# Learned estimates of DFT results for possibly hypothetical materials (not first-principles results)

Task: estimate the ML-r2SCAN with HSE06's shift result for amorphous MgSnAlOx (Mg:Sn:Al = 53:38:9) (remark: a learned potential made the glass; this method failed a lab check).
Answer: predicted Tauc gap 3.18 eV

Q: What does ML-r2SCAN with HSE06's shift give for amorphous Si-Zr-O-N (cation ratio Si:Zr = 95:5, N/(N+O) = 0.61) (remark: a learned potential made the glass; this method failed a lab check)?
A: The predicted Tauc gap is 3.93 eV.